The (100) surface plane of NbV5C3 in C2/m was studied in an ML model of the study of adsorption in HSE06+D4 (starting from r2SCAN's structures), where its adsorption energy of O by HSE06+D4 equals -3.1 eV. The (11-2) surface plane of Na3CaMnV6Si9 in C2/m was studied in an ML model of the study of adsorption in HSE06+D4 (starting from r2SCAN's structures), where its adsorption energy of H by HSE06+D4 equals -0.9 eV. Within an ML model of the study of adsorption in HSE06+D4 (starting from r2SCAN's structures), the (10-11) surface plane of Chevrel-phase Mo3Se4 is found to have an adsorption energy of NH3 by HSE06+D4 of -1.3 eV. Within ML-RPBE, the (110) surface of Cu15Ni4 in I-43d is found to have an adsorption energy of H by RPBE of -0.3 eV. The (110) surface plane of nickel monoaluminide (NiAl) in Pm-3m was studied in ML-BEEF-vdW, on RPBE's structures, where its adsorption energy of CO by BEEF-vdW equals -1.1 eV. Within an ML model of the study of adsorption in HSE06 (starting from r2SCAN's structures), the (311) surface plane of CaAg3Bi2 in C2/m is found to have an adsorption energy of H by HSE06 of 0.2 eV. The (100) surface plane of TiGa in P2_13 was studied in ML-r²SCAN, where its adsorption energy of C by r2SCAN equals 1.4 eV. The (001) surface plane of Mg6In7GeBi10 in P-1 was studied in an ML model of the study of adsorption in HSE06 (starting from r2SCAN's structures), where its adsorption energy of C by HSE06 equals 4.3 eV. The (11-20) surface plane of ZnHfN2 in P3m1 was studied in an ML model of the study of adsorption in HSE06+D4 (starting from r2SCAN's structures), where its adsorption energy of O by HSE06+D4 equals 1.2 eV. Within ML-RPBE, the (100) surface plane of NaCa4SiS4 in Pban is found to have an adsorption energy of N by RPBE of 0.2 eV. The (110) surface of YCu in Pm-3m was studied in ML-r²SCAN, where its adsorption energy of NH3 by r2SCAN equals -0.9 eV. The (108) surface plane of Pr2SrB18 in P4/mmm was studied in ML-RPBE, where its adsorption energy of H by RPBE equals -0.6 eV. The (112) surface plane of ZrGaGe2 in P4/nmm was studied in ML-RPBE, where its adsorption energy of OH by RPBE equals -0.9 eV. The (010) surface plane of MnPd5 in Cmmm was studied in ML-RPBE, where its adsorption energy of OH by RPBE equals 0.7 eV. The (001) surface plane of C6H3ONCl4 in P-1 was studied in an ML model of the study of adsorption in HSE06 (starting from r2SCAN's structures), where its adsorption energy of O by HSE06 equals 2.9 eV. The (100) surface plane of V6HfBi in Pm-3 was studied in an ML model of the study of adsorption in HSE06 (starting from r2SCAN's structures), where its adsorption energy of OH by HSE06 equals -2.2 eV. Within an ML model of the study of adsorption in HSE06 (starting from r2SCAN's structures), the (010) surface plane of LaScZn in Pnma is found to have an adsorption energy of N by HSE06 of -2.8 eV. The (001) surface plane of Ta2W3Sb2 in I4/mmm was studied in ML-r²SCAN, where its adsorption energy of N by r2SCAN equals 1.5 eV. Within ML-r²SCAN, the (01-15) surface plane of Mn3Ti5Sn2 in R-3m is found to have an adsorption energy of CO by r2SCAN of -2.7 eV. Within ML-RPBE, the (001) surface plane of Ni21Sn14Ge2Pd8Au3 in P1 is found to have an adsorption energy of CH3 by RPBE of 1.0 eV. Within an ML model of the study of adsorption in HSE06+D4 (starting from r2SCAN's structures), the (210) surface of GdIrBi in Pnma is found to have an adsorption energy of H by HSE06+D4 of -0.9 eV. Within ML-RPBE, the (10-14) surface plane of V2Co3Ge in P6_3/mmc is found to have an adsorption energy of O by RPBE of -1.5 eV. The (100) surface plane of Ni2FeGa in I4/mmm was studied in ML-RPBE, where its adsorption energy of H by RPBE equals -0.5 eV. Within ML-RPBE, the (100) surface plane of BaPd2Ga3 in Cmcm is found to have an adsorption energy of O by RPBE of -1.1 eV.